Estimated by a model fitted to DFT

Compound & Space group & System & Theory & Remark & Result \\
\hline
diamond cubic Si & - & Fe atom at an interstitial site beside As on the Si site & ML-predicted HSE06 & - & binding energy (positive if they attract) (As_Si(+1) + Fe_i(0) + e⁻ → As_Si–Fe_i(0)) 0.09 eV \\
4H-SiC & - & Li at a site normally held by Si immediately neighbouring an extra N atom between lattice sites & surrogate HSE06 & - & binding energy (positive if they attract) (Li_Si(-1) + N_i(0) → Li_Si–N_i(-1)) 2.59 eV \\
zinc-blende SiGe & - & vacancy of Si next to interstitial Ni, an ordered alloy & estimated HSE06 & - & energy gain upon v_Si(0) + Ni_i(0) → v_Si–Ni_i(0) 1.15 eV \\
monoclinic ZrO2 & - & 1NN complex of an extra O atom between lattice sites with Ni at an interstitial site & surrogate HSE06 & - & pair binding energy at total charge +3 0.14 eV \\
wurtzite BeO & - & F on O's site next to Ge on Be's site & ML-predicted HSE06 & - & pair binding energy at total charge +3 -1.85 eV \\
zinc-blende GaAs & - & Be on Ga's site next to Li on Ga's site & surrogate HSE06 & - & binding energy for E_F pinned at mid-gap -0.57 eV \\
In2O3 & Ia-3 & W migration by the interstitial mechanism, bixbyite, charge +3 & ML-estimated HSE06 & - & hopping barrier for long-range diffusion 1.88 eV \\
HfO2 & Pca21 & migration of interstitial Cu, polar orthorhombic, charge -1 & ML-predicted HSE06 & - & activation energy for migration 1.14 eV \\
litharge-type SnO & - & nearest-neighbour configuration of a single Li interstitial and one Al atom in place of a host Sn atom & ML-HSE06 & - & fixed-charge binding energy (q = +1) 0.13 eV \\
h-BN & P63/mmc & vacancy of B next to interstitial vanadium (V, which isn't a vacancy) & ML-estimated HSE06 hybrid DFT & shallow levels aren't counted & E(0/−) - E_VBM 3.26 eV \\
wurtzite ZnO & - & substitutional C on the O sublattice paired with an Y_Zn substitution & surrogate HSE06 & - & binding energy, neutral complex from neutral partners 1.19 eV \\
α-quartz SiO2 & P3221 & Mg on Si's site next to P on O's site & ML-HSE06 & - & association energy for Mg_Si(+1) + P_O(+2) → Mg_Si–P_O(+3) 8.09 eV \\